a-Ta0.51Te0.3La0.19O1.339N0.547 was studied in ML-r2SCAN meta-GGA (remark: a learned potential made the glass), where its formation energy E_f equals -2.13 eV per atom. Within ML-r2SCAN meta-GGA, amorphous Si56La25Y14Ti5 oxynitride with 36% N (remark: a learned potential made the glass) is found to have a formation energy E_f of -2.56 eV per atom. Within ML-r2SCAN+D3, a-As10Se90 (remark: a learned potential made the glass) is found to have a formation energy E_f of 0.07 eV per atom. Within ML-r2SCAN meta-GGA, amorphous 53.2Ta2O5–41.3SiO2–5.6Sc2O3 (mol%) (remark: a learned potential made the glass) is found to have a formation energy E_f of -2.96 eV per atom. Within ML-r2SCAN meta-GGA, amorphous As55Al34Ti11 oxide (remark: a learned potential made the glass) is found to have a formation energy E_f of -2.45 eV per atom. Within ML-r2SCAN+D3, a-Ge31Sb20S49 (remark: a learned potential made the glass) is found to have a formation energy E_f of -0.15 eV per atom. Within ML-r2SCAN+D3, a-Ge13Si8Ga8Se33Te38 (remark: a learned potential made the glass) is found to have a formation energy E_f of -0.16 eV per atom. a-Si19S81 was studied in ML-r2SCAN+D3 (remark: a learned potential made the glass), where its formation energy E_f equals -0.33 eV per atom. Within ML-r2SCAN meta-GGA, amorphous 87SiO2-9Y2O3-4Al2O3 (mol%) (remark: a learned potential made the glass) is found to have a formation energy E_f of -3.05 eV per atom. a-Si7Ge14Te79 was studied in ML-r2SCAN+D3 (remark: a learned potential made the glass), where its formation energy E_f equals 0.07 eV per atom. Within ML-r2SCAN meta-GGA, amorphous Sr63Si37 oxynitride with 17% N (remark: a learned potential made the glass) is found to have a formation energy E_f of -2.80 eV per atom. Within ML-r2SCAN+D3, a-Ga16Si13Se52Te19 (remark: a learned potential made the glass) is found to have a formation energy E_f of -0.33 eV per atom. a-Si0.6Ti0.25Y0.15O1.044N0.587 was studied in ML-r2SCAN meta-GGA (remark: a learned potential made the glass), where its formation energy E_f equals -2.36 eV per atom. amorphous Mg74As14Ti12 oxide was studied in ML-r2SCAN meta-GGA (remark: a learned potential made the glass), where its formation energy E_f equals -2.76 eV per atom. Within ML-r2SCAN meta-GGA, amorphous 82.4SiO2–14.7La2O3–2.9Al2O3 (mol%) (remark: a learned potential made the glass) is found to have a formation energy E_f of -3.14 eV per atom. amorphous Al52Y27S21 oxide was studied in ML-r2SCAN meta-GGA (remark: a learned potential made the glass), where its formation energy E_f equals -3.17 eV per atom.